Surrogate-model predictions

According to ML-estimated DFT-HSE06, diffusion of interstitial Ta in rutile titanium dioxide (space group P4₂/mnm) (charge state +2) has a migration barrier of 1.87 eV.